TiAlN2(001) [P4/mmm] [rock salt (100)] covered by ErMg(100) [Pm-3m] was studied in ML-r2SCAN+rVV10 (remark: this method failed a lab check), where its work of separation per unit area equals 2.16 J/m². Within ML-r2SCAN+rVV10, AlTaO4(001) [Pbcn] covered by Ra(100) [Im-3m] (remark: this method failed a lab check) is found to have a work of separation per unit area of 1.15 J/m². MgSb2O6(001) [P42/mnm] covered by Co2Si(001) [Pnma] was studied in ML-r2SCAN+rVV10 (remark: this method failed a lab check), where its work of separation per unit area equals 2.97 J/m². Ti2AlC(0001) [P63/mmc] covered by Co(100) [Fm-3m] was studied in ML-r2SCAN+rVV10 (remark: this method failed a lab check), where its work of separation per unit area equals 4.75 J/m². Within ML-r2SCAN+rVV10, Fm-3m CsF(100) on R-3m RbTmS2(10-11) (remark: this method failed a lab check) is found to have a work of separation per unit area of 0.27 J/m². Within ML-r2SCAN+rVV10, HfSi(210) [Pnma] covered by ZnTe(100) [F-43m], lattice match 4 (remark: this method failed a lab check) is found to have a work of separation per unit area of 1.18 J/m². Within ML-r2SCAN+rVV10, Th3N4(0001) [R-3m] covered by La2BiO2(101) [I4/mmm] (remark: this method failed a lab check) is found to have a work of separation per unit area of 1.01 J/m². Within ML-r2SCAN+rVV10, YScO3(100) [Pnma] covered by TiRu(111) [Pm-3m] (remark: this method failed a lab check) is found to have a work of separation per unit area of 2.28 J/m². Within ML-r2SCAN+rVV10, InGaO3(0001) [P63/mmc] covered by YB12(100) [Fm-3m] (remark: this method failed a lab check) is found to have a work of separation per unit area of 2.44 J/m². Within ML-r2SCAN+rVV10, LiAlSi(110) [F-43m] covered by OsAl2(001) [I4/mmm] (remark: this method failed a lab check) is found to have a work of separation per unit area of 2.01 J/m². CuGaS2(110) [I-42d] covered by TmMg(110) [Pm-3m] was studied in ML-r2SCAN+rVV10 (remark: this method failed a lab check), where its work of separation per unit area equals 2.37 J/m². Within ML-r2SCAN+rVV10, Pnma BaCu2S2(001) on P4/nmm BiOF(001) (remark: this method failed a lab check) is found to have a work of separation per unit area of 0.67 J/m². UO3(100) [Pm-3m] covered by LaOS(110) [Cmce] was studied in ML-r2SCAN+rVV10 (remark: this method failed a lab check), where its work of separation per unit area equals 0.96 J/m². P6/mmm YSi2(10-10) on Fm-3m Co2FeAl(100) was studied in ML-r2SCAN+rVV10 (remark: this method failed a lab check), where its work of separation per unit area equals 4.77 J/m². Within ML-r2SCAN+rVV10, CoPt(001) [P4/mmm] covered by HfO2(210) [Pca21], lattice match 4 (remark: this method failed a lab check) is found to have a work of separation per unit area of 2.09 J/m². Within ML-r2SCAN+rVV10, Al5C3N(0001) [P63/mmc] covered by TiO2(100) [P42/mnm] (remark: this method failed a lab check) is found to have a work of separation per unit area of 0.81 J/m².